Predictions of a model fitted to DFT for possibly hypothetical materials.

compound, space group, method, R at λ = 450 nm [%]
Ni21BaB20, "Pm-3m, no. 221", ML-r2SCAN, 41.1
LaYRhGa, "C222, no. 21", ML-r2SCAN, 48.9
Zr2TaGe2, "P4/mbm, no. 127", ML-r2SCAN, 45.4
Sc4SnPTe2, "P2/m, no. 10", ML-r2SCAN, 37.5